Predictions of a model fitted to DFT (not first-principles results).

| Crystal | Symmetry | Case | Theory | Remark | Result |
|---|---|---|---|---|---|
| Sc3InGa2 | P4/mmm | - | ML-DFT (PBEsol) | - | formation energy -0.6 eV per atom |
| orthorhombic YGe$_{3}$(021)/cubic SrTiO$_{3}$(100) interface, fit 3 | - | - | ML-r2SCAN+rVV10 with HSE06 band edges | this method failed a lab check | electron barrier 0.3 eV |
| Mg3Cu2Zn2P4 | P-3m1 | - | ML-r2SCAN meta-GGA | without LO-TO splitting | highest zone-center phonon frequency 341 cm⁻¹ |
| Cu2GaGePS3 | Cm | neutral Cu vacancy, Cu-rich | ML-r2SCAN meta-GGA | - | formation energy 0.4 eV |